Machine-learning estimates, not calculations

estimated HSE06 predicts that a nearest-neighbor pair of a Zn atom occupying a Zr site and Mg substituting for Zr in baddeleyite (ZrO2) (remark: shallow levels aren't counted) has a transition level above valence band (-2/-4) of 2.07 eV.
surrogate HSE06 predicts that interstitial C next to interstitial C in α-quartz SiO2 (remark: shallow levels aren't counted) has a transition level for 0/-1 relative to the VBM of 5.76 eV.
estimated HSE06 predicts that Bi on C's site next to Mg on C's site in 3C-SiC (remark: shallow levels aren't counted) has a location of ε(+3/+2) above the valence band edge of 0.2 eV.
ML-HSE06 predicts that Y on Ga's site next to a vacancy of Ga in hexagonal GaN (remark: shallow levels aren't counted) has a transition level above valence band (+1/0) of 0.62 eV.
ML-predicted HSE06 predicts that Sb substituting for Ge beside Pd in place of one Ge atom in germanium (remark: shallow levels aren't counted) has a position of the +1/0 level above the VBM of 0.17 eV.
surrogate HSE06 gives the nearest-neighbour pair of P at a site normally held by Zn and interstitial Na in cubic ZnS (remark: shallow levels aren't counted) a transition level above valence band (+2/0) of 1.75 eV.
surrogate HSE06 predicts that a nearest-neighbor pair of a K_i interstitial and C replacing an O atom in β-Ga2O3 (remark: shallow levels aren't counted) has a (+1/-1) level measured from the valence band maximum of 3.31 eV.
ML-HSE06 gives gallium in place of one hafnium atom paired with substitutional germanium on the silicon sublattice in HfSiO4 (I41/amd) (remark: shallow levels aren't counted) a +1/0 thermodynamic level (from VBM) of 0.31 eV.